Estimated by a model fitted to DFT

formula, method, remark, work per unit area to separate the interface into two free surfaces [J/m²]
film of Zr2InN(0001) (P6_3/mmc) on V3Sn(100) (Pm-3n), ML-predicted r2SCAN+rVV10, -, 3.66
film of thorium monotelluride (110) (Pm-3m) on ThNiSn(110) (F-43m), ML-predicted r2SCAN+rVV10, this method failed a lab check: work of separation, 1.98
film of neodymium monosulfide (100) (Fm-3m) on copper aluminum ditelluride (001) (I-42d), ML-predicted r2SCAN+rVV10, this method failed a lab check: work of separation, 0.85
film of tantalum(110) (Im-3m) on hafnium diboride (0001) (P6/mmm), ML-predicted r2SCAN+rVV10, -, 7.12
film of nickel diantimonide (010) (Pnnm) on alumina(11-23) (R-3c), ML-predicted r2SCAN+rVV10, this method failed a lab check: work of separation, 0.77
film of PdCoO2(0001) (R-3m) on yttrium oxyfluoride (01-12) (R-3m), ML-predicted r2SCAN+rVV10, this method failed a lab check: work of separation, 1.56
film of 6H silicon carbide (0001)A on strontium selenide (100) (Fm-3m), ML-predicted r2SCAN+rVV10, -, 0.89
Pnma PtSi(011) on Cmcm TaB(111), ML-predicted r2SCAN+rVV10, -, 3.46